Properties predicted by machine learning for known or invented materials (not first-principles results).

Calculations on Pt13H11Br3O5 (P21) with ML-DFT-HSE06 yield an estimated band gap of 1.08 eV. Calculations on the silver chromium dioxide (10-11) surface (P6_3/mmc) (from the bulk band edges) with ML-DFT-HSE06 yield an ionization energy of 5.01 eV. With ML-r2SCAN and HSE06, we obtain for RbBaZnIO6 (F-43m) a high-frequency dielectric constant ε∞ of 3.88. Calculations on PtSn4 on top of diamond (111) with ML-DFT-r2SCAN yield an interfacial energy of 3.59 J/m2. With ML-HSE06 + SOC, we obtain for In0.5625Al0.0625Ga0.375As/Al0.5625Ga0.4375As0.125Sb0.875 on In0.625Ga0.375As(001) (remark: this method failed a lab check) a valence band offset (In0.5625Al0.0625Ga0.375As relative to Al0.5625Ga0.4375As0.125Sb0.875) of -0.51 eV. With ML-DFT-r2SCAN, we obtain for the (10-11) surface of Ti4V3N8 (R-3m) an E_ads of NH3 (r2SCAN) of -1.22 eV. Calculations on Sr3HfO6 (I4/m) with ML-r2SCAN+rVV10 yield a ΔHf of -3.03 eV/atom. With ML-r2SCAN+rVV10, we obtain for TiNiSn (100) (F-43m)/W2C (010) (Pbcn) (remark: this method failed a lab check) an ideal work of separation of 4.10 J/m2. Calculations on the (110) surface of Ta4BTe8 (Pbam) with ML-DFT-r2SCAN yield an E_ads of CH3 (r2SCAN) of 0.84 eV. Calculations on a RbF (100) (Fm-3m)/C (100) (Fd-3m) junction with ML-r2SCAN+rVV10 with HSE06 band edges yield a valence band offset (RbF relative to C) of -1.03 eV. With ML-DD-RSH-CAM, we obtain for N on O's site in CaO2 (C2/c) (remark: further charges may be stable) a (0/-1) CTL above the VBM of 4.58 eV. With ML-DFT-r2SCAN, we obtain for SrMg4Ga14Ni9 (Cmcm) a K0 of 106 GPa. Calculations on amorphous 47.6ZrO2–19Al2O3–23.8HfO2–9.5SiO2 (mol%) with ML-r2SCAN+rVV10 (remark: a learned potential made the glass) yield an elastic modulus of 138 GPa. Calculations on C7H9Br3GaN (P2_1/m) with ML-r2SCAN+rVV10 yield a hole mass of 5.3 m0. With ML-DFT-r2SCAN, we obtain for Hf5Zn4Ga5Ni6Pd6 (P-1) an elastic shear modulus of 54 GPa. Calculations on Nb16GeSi7 (I422) with ML-DFT-r2SCAN yield an estimated band gap of 0.00 eV.